Estimates for ideal, clean interfaces

ML-estimated r2SCAN+rVV10 gives monoclinic niobium diantimonide (20-1) on top of titanium dioxide (100) (P42/mnm) (remark: this method failed a lab check: work of separation) a work of separation of 0.49 J m-2. ML-estimated r2SCAN+rVV10 predicts that P-6m2 WC(11-20) on Fm-3m Pd(110) has a work of separation of 4.68 J m-2.